ML estimates for real and hypothetical materials (not first-principles results).

Q: What does ML-r2SCAN give for La5TaCr2O16 (space group P2/c, no. 13) (temperature: 300)?
A: The isotopically pure average lattice thermal conductivity at 300 K (r2SCAN, BTE) is 1.43 W m-1 K-1.

Task: estimate the ML-r2SCAN result for Co3Ni7B10 (space group Pccn, no. 56).
Answer: estimated band gap 0.00 eV

Q: What does ML-r2SCAN+rVV10 give for amorphous Hf58Al20Mo17Si5 oxynitride with 47% N (remark: a learned potential made the glass)?
A: The modulus of elasticity in tension is 160 GPa.

Q: What does ML-HSE06 give for Mg on Cu's site in Cu2BeSiSe4 (space group I-42m) (remark: further charges may be stable)?
A: The (1+/0) defect level above the top of the valence band is 1.65 eV.